Estimated by a model fitted to DFT

| crystal | symmetry | case | method | remark | result |
|---|---|---|---|---|---|
| strontium titanate | I4/mcm, tetragonal | diffusion of interstitial Zn, tetragonal, charge state +3 | surrogate r2SCAN | - | migration barrier 1.69 eV |
| 4H-silicon carbide | - | (Sc_{Si} + K_{i}) complex | surrogate HSE06 | - | pairing energy (> 0 is attractive) for E_F at midgap 0.81 eV |
| zinc-blende GaSb | F-43m | C on Sb's site next to Li on Ga's site | ML-estimated HSE06 | - | pairing energy (> 0 is attractive) for E_F at the CBM -0.18 eV |
| ordered In0.5Ga0.5As | P-4m2, tetragonal | diffusion of interstitial Ru, ordered zinc-blende, charge state +1 | ML-r2SCAN | - | migration barrier 0.51 eV |
| tetragonal rutile tin dioxide | - | (I_{O} + Mg_{Sn}) complex | surrogate HSE06 | shallow levels aren't counted | (3+/+) charge transition level below the CBM 2.17 eV |
| silicon nitride | P63/m, hexagonal | diffusion of interstitial Sb, β-phase, charge state +1 | ML-predicted r2SCAN | - | migration barrier 0.1 eV |
| gallium arsenide | - | diffusion of interstitial Pd, charge state 0 | ML-estimated r2SCAN | - | migration barrier 0.33 eV |
| boron nitride | F-43m, cubic | (Lu_{B} + Se_{N}) complex | ML-estimated HSE06 | - | pairing energy (> 0 is attractive) for E_F at midgap -0.09 eV |
| wurtzite BeO | P63mc | Ge on Be's site next to interstitial Be | surrogate HSE06 | - | pairing energy (> 0 is attractive) for (Ge_{Be}-Be_{i})′′ from Ge_{Be}′′ + Be_{i}^{×} 3.22 eV |
| TiSi2 | Fddd | Bi migration by the vacancy mechanism, C54, on Ti's site, paired with a vacancy of Ti | ML-r2SCAN | - | migration barrier 4.4 eV |
| titanium dioxide | I41/amd, tetragonal | O-vacancy-assisted migration of O-site F, anatase, charge state +3 | surrogate HSE06 | - | migration barrier 1.3 eV |
| ordered Hf0.5Zr0.5O2 | Pc, monoclinic | (Lu_{Zr} + Si_{Zr}) complex, compositionally ordered alloy | surrogate HSE06 | - | pairing energy (> 0 is attractive) for (Lu_{Zr}-Si_{Zr})^{•} from Lu_{Zr}^{×} + Si_{Zr}^{•} 0.38 eV |
| monoclinic HfO2 | P21/c | Lu on Hf's site next to interstitial C | ML-estimated HSE06 | shallow levels aren't counted | (0/-) charge transition level above the VBM 3.35 eV |
| cadmium telluride | - | diffusion of interstitial Sn, charge state +2 | surrogate HSE06 | - | migration barrier 0.89 eV |
| C | Fd-3m | N on C's site next to interstitial K | surrogate HSE06 | - | pairing energy (> 0 is attractive) for (N_{C}-K_{i})^{•} from N_{C}^{×} + K_{i}^{•} 0.83 eV |
| molybdenite (molybdenum disulfide) | P63/mmc, hexagonal | (Be_{Mo} + Sc_{Mo}) complex | ML-HSE06 | - | pairing energy (> 0 is attractive) for (Be_{Mo}-Sc_{Mo})′ from Be_{Mo}^{×} + Sc_{Mo}′ 0.9 eV |